Estimates only: a machine-learned model predicted what each named method would give, and no value below is a calculation or measurement. Some random noise has been added.

This section concerns a single Ag atom replacing Ge with Ti on a host lattice site as its nearest neighbour in Ge, whose neutral-pair binding energy in ML-HSE06 is 0.6 eV.
ML-HSE06 predicts the neutral complex binding energy for the Cl_i defect and the F_C substitutional defect side by side in 4H-SiC to be 6.5 eV.
What does ML-HSE06 give for the binding energy of W on the Al sublattice and one Hf atom in an interstitial position on neighbouring sites in AlAs (remark: all defects neutral)? about 1.2 eV.
The ML-r2SCAN data give the interfacial segregation energy for the Ga-on-Ge substitution at the interface that Ge(001) forms with amorphous La2O3 (remark: an idealized interface; a learned potential made the glass) as -0.27 eV.
Checked the ML-r2SCAN best-site segregation energy (interface minus semiconductor interior) for Al on the Si sublattice sitting between the TiPdGe film and the Si(001) surface (remark: an idealized interface) and got -1.76 eV.
